Estimates for ideal, clean interfaces

{"formula": "Fm-3m PtIn2(111) on Fm-3m LuS(100)", "xc": "estimated r²SCAN+rVV10", "work of separation [J m⁻²]": 1.31}
{"formula": "I4/mmm Gd2BiO2(103) on Pnma BaI2(001)", "xc": "estimated r²SCAN+rVV10", "remark": "this method failed a lab check: work of separation", "work of separation [J m⁻²]": 0.57}
{"formula": "P63/mmc C(0001) on P63mc Ru7B3(0001)", "xc": "estimated r²SCAN+rVV10", "work of separation [J m⁻²]": 1.22}
{"formula": "Nb(110) on a Nb3B4(001) substrate", "xc": "estimated r²SCAN+rVV10", "work of separation [J m⁻²]": 4.23}
{"formula": "tetragonal ZrO2(100) on a Ba3W2O9(01-12) substrate", "xc": "estimated r²SCAN+rVV10", "work of separation [J m⁻²]": 1.09}
{"formula": "HfH2(101) on a LaGa2(10-12) substrate", "xc": "estimated r²SCAN+rVV10", "work of separation [J m⁻²]": 1.67}
{"formula": "Al(111) on GeO2(101) (rutile structure)", "xc": "estimated r²SCAN+rVV10", "remark": "this method failed a lab check: a work of adhesion's change between two substrates", "work of separation [J m⁻²]": 2.35}
{"formula": "Ag(110) on a Cs2GeF6(110) substrate", "xc": "estimated r²SCAN+rVV10", "remark": "this method failed a lab check: work of separation", "work of separation [J m⁻²]": 0.33}
{"formula": "ZrPtGe(001) on a PbI2(0001) substrate", "xc": "estimated r²SCAN+rVV10", "remark": "this method failed a lab check: work of separation", "work of separation [J m⁻²]": 0.56}
{"formula": "LuPd(110) on a BAs(110) substrate", "xc": "estimated r²SCAN+rVV10", "remark": "this method failed a lab check: work of separation", "work of separation [J m⁻²]": 2.43}
{"formula": "Cr3C(011) on a ZrGe2(010) substrate", "xc": "estimated r²SCAN+rVV10", "work of separation [J m⁻²]": 3.9}
{"formula": "Pm-3m ThRh3(100) on P4/mmm FePt(001)", "xc": "estimated r²SCAN+rVV10", "work of separation [J m⁻²]": 4.95}
{"formula": "ZrIr3(100) on an AgBr(110) substrate", "xc": "estimated r²SCAN+rVV10", "remark": "this method failed a lab check: work of separation", "work of separation [J m⁻²]": 1.92}
{"formula": "Pm-3m Ti3InN(111) on Pm-3m SrMg(111)", "xc": "estimated r²SCAN+rVV10", "work of separation [J m⁻²]": 2.02}
{"formula": "Cu(111) on a K2PdCl6(111) substrate", "xc": "estimated r²SCAN+rVV10", "remark": "this method failed a lab check: work of separation", "work of separation [J m⁻²]": 1.27}
{"formula": "interface between CoAl(110) and ZnTiO3(10−14) (ilmenite structure)", "xc": "estimated r²SCAN+rVV10", "remark": "this method failed a lab check: a work of adhesion's change between two substrates", "work of separation [J m⁻²]": 1.82}
{"formula": "HgIn(01-12) on a CaAg(010) substrate", "xc": "estimated r²SCAN+rVV10", "work of separation [J m⁻²]": 1.47}
{"formula": "IrGe(001) on a TaS2(0001) substrate", "xc": "estimated r²SCAN+rVV10", "work of separation [J m⁻²]": 1.13}
{"formula": "Fm-3m CoSi2(110) on Pm-3m SrTiO3(110)", "xc": "estimated r²SCAN+rVV10", "remark": "this method failed a lab check: work of separation", "work of separation [J m⁻²]": 1.81}
{"formula": "ZrW2(100) on a Zr3Si(100) substrate", "xc": "estimated r²SCAN+rVV10", "work of separation [J m⁻²]": 4.7}
{"formula": "interface between Au(111) and Al-terminated Ta2AlC(0001) (211 MAX structure)", "xc": "estimated r²SCAN+rVV10", "remark": "this method has passed no lab check, and failed one on pairs that react", "work of separation [J m⁻²]": 3.28}
{"formula": "Pd4Se(001) on an Al(100) substrate", "xc": "estimated r²SCAN+rVV10", "work of separation [J m⁻²]": 4.29}
{"formula": "Pt3Si(11-1) on a PaN(100) substrate", "xc": "estimated r²SCAN+rVV10", "work of separation [J m⁻²]": 3.48}
{"formula": "cubic GaN(110) on a FeGa3(101) substrate", "xc": "estimated r²SCAN+rVV10", "work of separation [J m⁻²]": 2.33}
{"formula": "tetragonal MoO2(001) on a BaSiF6(10-10) substrate", "xc": "estimated r²SCAN+rVV10", "remark": "this method failed a lab check: work of separation", "work of separation [J m⁻²]": 0.65}
{"formula": "interface between Pt3Sn(111) and Mo2C(110) (ζ-Fe2N structure)", "xc": "estimated r²SCAN+rVV10", "remark": "this method has passed no lab check, and failed one on pairs that react", "work of separation [J m⁻²]": 3.75}
{"formula": "ZrIr3(100) on an YN(100) substrate", "xc": "estimated r²SCAN+rVV10", "remark": "this method failed a lab check: work of separation", "work of separation [J m⁻²]": 2.46}
{"formula": "Fe3Al2Si4(021) on a HfRu(100) substrate", "xc": "estimated r²SCAN+rVV10", "work of separation [J m⁻²]": 4.46}
{"formula": "Sm(0001) on a Sr2Ge(001) substrate", "xc": "estimated r²SCAN+rVV10", "remark": "this method failed a lab check: work of separation", "work of separation [J m⁻²]": 1.28}
{"formula": "ScS(100) on a MgSe2(110) substrate", "xc": "estimated r²SCAN+rVV10", "remark": "this method failed a lab check: work of separation", "work of separation [J m⁻²]": 1.6}
{"formula": "interface between Ca(001) and Ti-terminated TiB2(0001) (aluminium diboride structure)", "xc": "estimated r²SCAN+rVV10", "remark": "this method has passed no lab check, and failed one on pairs that react", "work of separation [J m⁻²]": 2.05}
{"formula": "Ti3Al(0001) on a BiTaO4(010) substrate", "xc": "estimated r²SCAN+rVV10", "remark": "this method failed a lab check: work of separation", "work of separation [J m⁻²]": 2.05}